Q: What does ML-r2SCAN+rVV10 give for (Al₂O₃)₀.₅₄(P₂O₅)₀.₄₆ glass (remark: a learned potential made the glass)?
A: The ⟨CN_cation⟩ is 4.20.

Q: What does ML-r2SCAN+rVV10 give for amorphous Y81Ta19 oxynitride with 48% N (remark: a learned potential made the glass)?
A: The ⟨CN_cation⟩ is 5.54.